Machine-learning estimates, not calculations

| compound | system | theory | binding energy (positive if they attract) (Fermi level at mid-gap) [eV] |
|---|---|---|---|
| 3C-SiC | Bi atom occupying a Si lattice site complexed with a C vacancy (Bi_{Si}–V_{C}) | ML-HSE06 hybrid DFT | 0.75 |